{"formula": "crystalline Pd on amorphous Al2O3", "xc": "ML-r²SCAN", "remark": "a learned potential made the glass", "unrelaxed work of separation [J m-2]": 0.98}
{"formula": "Ni2Y3Zn4", "sg": "C2/m, No. 12", "xc": "ML-r²SCAN", "ΔHf [eV per atom]": -0.38}
{"formula": "CaIr2O5", "sg": "P21/m, No. 11", "case": "neutral O vacancy, in the oxygen-rich limit", "xc": "ML-r²SCAN", "formation enthalpy [eV]": 2.89}
{"formula": "Mg3Al3In16Ga8Cu12", "sg": "P4/mmm", "xc": "ML-r²SCAN", "ωp [eV]": 5.92}